Estimates for ideal, clean interfaces

We ran surrogate r²SCAN+rVV10 on Y(0001) on Sc-ended ScB2(11−21) (aluminium diboride structure) (remark: this method has passed no lab check, and failed one on pairs that react) and found that its separation work is 2.13 J m⁻².

When hexagonal WC(10-10) deposited on trigonal La2O2Se(01-11) is calculated with surrogate r²SCAN+rVV10 (remark: this method failed a lab check: work of separation), the ideal work of separation (W_sep) is 1.09 J m⁻².